{"formula": "Co5ZnIn", "sg": "P-1", "xc": "ML-r2SCAN", "energy of the lowest-lying plasmon [eV]": 14}
{"formula": "SrLa₂AgCo", "sg": "No. 123", "xc": "ML-r2SCAN", "energy of the lowest-lying plasmon [eV]": 10}
{"formula": "Ac₅VGe₂", "sg": "No. 140", "xc": "ML-r2SCAN", "energy of the lowest-lying plasmon [eV]": 12}
{"formula": "ScPt5Al4", "sg": "P4/mmm", "xc": "ML-r2SCAN", "energy of the lowest-lying plasmon [eV]": 19}